Estimated by a model fitted to DFT

When a complex of the O monovacancy and substitutional Br on the O site at nearest-neighbour separation in MgO [Fm-3m] is calculated with surrogate HSE06, the fixed-charge binding energy for Br_O(+1) + v_O(+2) → Br_O–v_O(+3) is -0.22 eV. When Ca occupying one Hf site directly beside Al at a site normally held by Hf in polar orthorhombic HfO2 is calculated with ML-HSE06, the energy released by the reaction Al_Hf(0) + Ca_Hf(0) → Al_Hf–Ca_Hf(0) is 1.23 eV. We ran estimated HSE06 on Au migration by the interstitial mechanism in YF3 [Pnma] (orthorhombic, charge +1) and found that its hopping barrier for long-range diffusion is 1.16 eV. When the N interstitial immediately neighbouring W on the Zr sublattice in baddeleyite (ZrO2) is calculated with ML-predicted HSE06, the association energy for W_Zr(+2) + N_i(+2) → W_Zr–N_i(+4) is -0.53 eV. When interstitially diffusing C with charge +4 in bixbyite In2O3 is calculated with ML-estimated r2SCAN, the rate-limiting migration barrier is 1.77 eV. We ran ML-estimated HSE06 on Cu at an interstitial site as a nearest neighbour of a single Cu interstitial in zinc-blende ZnSe and found that its association energy for Cu_i(+1) + Cu_i(+1) → Cu_i–Cu_i(+2) is -0.14 eV. When Sn on Ge's site next to a vacancy of O in rutile GeO2 is calculated with ML-HSE06, the binding energy (positive if they attract) (Fermi level at the valence band's top) is -0.05 eV. When a defect pair of interstitial vanadium and a substitutional Be atom in cubic diamond (carbon) is calculated with ML-predicted DFT-HSE06, the binding energy (isolated defects minus complex) for (Be$_{\mathrm{C}}$–vanadium$_{\mathrm{i}}$) (q = +1) from Be$_{\mathrm{C}}$ (q = -1) + vanadium$_{\mathrm{i}}$ (q = +2) is 5.25 eV. We ran ML-predicted HSE06 on La replacing an Al atom beside As replacing an O atom in α-Al2O3 [R-3c] and found that its binding energy of the complex formed via As_O(+4) + La_Al(+1) → As_O–La_Al(+5) is 1.78 eV. We ran ML-estimated r2SCAN on interstitially diffusing I in the -1 charge state in cubic BN and found that its diffusion barrier is 2.74 eV. When the 1NN complex of Ga occupying one Cd site with Zr occupying one Cd site in zinc-blende CdTe [F-43m] is calculated with estimated HSE06, the fixed-charge binding energy (q = +1) is 0.11 eV. We ran ML-estimated r2SCAN on Sn migration by the vacancy mechanism in Ge [Fd-3m] (diamond-cubic, on Ge's site, paired with a vacancy of Ge, charge -2) and found that its migration energy is 1.14 eV. When a complex of a sodium atom occupying a calcium site and a W_Ca substitution in fluorite CaF2 is calculated with estimated HSE06, the pair binding energy (Na_Ca(-1) + W_Ca(+1) → Na_Ca–W_Ca(0)) is 0.48 eV. We ran estimated HSE06 on a nearest-neighbor pair of a fluorine interstitial and germanium substituting for gallium in β-Ga2O3 [C2/m] and found that its binding energy at E_F = the conduction band's bottom is 0.49 eV. When an interstitial Cr atom in the first coordination shell of one B atom in place of a host Si atom in 4H-SiC is calculated with ML-estimated HSE06, the binding energy (positive if they attract) (B_Si(-1) + Cr_i(0) → B_Si–Cr_i(-1)) is 0.98 eV. We ran ML-HSE06 on O at a site normally held by P immediately neighbouring substitutional As on the P site in zinc-blende InP and found that its pair binding energy (As_P(0) + O_P(0) → As_P–O_P(0)) is 0.11 eV. When Ga atom at an interstitial site carrying total charge +1 in zircon, ZrSiO4 is calculated with ML-HSE06, the migration barrier is 0.51 eV. We ran surrogate HSE06 on the 1NN complex of Te occupying one S site with one C atom in an interstitial position in zinc-blende ZnS (remark: shallow levels aren't counted) and found that its ε(+2/+1) above the valence band maximum is 0.98 eV. We ran ML-HSE06 on interstitial Cu adjacent to Li at an interstitial site in rhombohedral LaAlO3 (remark: shallow levels aren't counted) and found that its ε(+3/+2) − E_V is 2.06 eV. When Ag at a Si site paired with an extra, interstitial N atom in alpha-quartz SiO2 [P3221] is calculated with ML-HSE06, the energy lowering upon pairing, Ag_Si(-2) + N_i(0) → Ag_Si–N_i(-2) is 2.63 eV. We ran ML-estimated HSE06 on substitutional Al on the Si site and substitutional Mo on the Si site side by side in hafnon, HfSiO4 (remark: shallow levels aren't counted) and found that its (+1/0) level measured from the valence band maximum is 3.38 eV. We ran ML-HSE06 on substitutional F on the O sublattice next to Re substituting for Sc in cubic Sc2O3 [Ia-3] and found that its reaction energy gain for F_O(0) + Re_Sc(-2) → F_O–Re_Sc(-2) is 0.94 eV. When In on interstitial sites [+3] in silicon is calculated with ML-predicted r2SCAN, the migration barrier is 1.17 eV. When a N_O substitution paired with Y at a Zr site in HfZrO4 [Pc] (an ordered alloy) is calculated with ML-estimated HSE06 (remark: shallow levels aren't counted), the 0/-2 transition level relative to the CBM (downward) is 3.41 eV. We ran ML-HSE06 on Mg occupying one Ga site in the first coordination shell of Ti at a site normally held by Ga in zinc-blende GaAs and found that its Fermi-level-dependent binding energy at the valence band's top is 0.34 eV. When carbon migration by the interstitial mechanism in Y3Al5O12 [Ia-3d] (garnet, charge -2) is calculated with ML-predicted r2SCAN, the hopping barrier for long-range diffusion is 1.33 eV. When the Ag_Zn-V_Ga pair in InGaZnO4 [P2/m] (an ordered alloy) is calculated with estimated HSE06, the binding energy, neutral complex from neutral partners is 1.01 eV. We ran ML-estimated HSE06 on a nearest-neighbor pair of an extra, interstitial N atom and a Ga_i interstitial in hexagonal GaN and found that its pair binding energy at total charge +2 is 2.69 eV. When an In atom occupying a Sn site paired with an extra, interstitial Na atom in rutile SnO2 is calculated with ML-HSE06, the binding energy at E_F = mid-gap is 0.59 eV. When F substituting for Si paired with a Sb_Si substitution in zinc-blende SiGe (an ordered alloy) is calculated with ML-predicted HSE06, the energy released by the reaction F_Si(0) + Sb_Si(+1) → F_Si–Sb_Si(+1) is 0.6 eV. We ran ML-r2SCAN on substitutional La on the Zn sublattice diffusing with a Zn vacancy, q = -1 in ZnO (wurtzite) and found that its diffusion barrier is 1.6 eV.